Predictions of a model fitted to DFT for materials that may not exist (not simulated directly).

formula, symmetry, case, theory, result
NiCo, "P6₃/mmc, no. 194", (11-20) facet, ML-DFT-r2SCAN, vacuum work function 4.6 eV
AgYbO₂, "R-3m, no. 166", -, ML-DFT-r2SCAN, mh* 2.1 m0